compound  space group  system  theory  result
PtNi₃P₈  No. 148  -  ML-DFT-r2SCAN  lowest plasmon energy 21.4 eV
Cr₈Fe₃HgO₁₆  No. 115  at a temperature of 300 K  ML-r2SCAN+U  median phonon lifetime (heat-carrying modes) 8.0 ps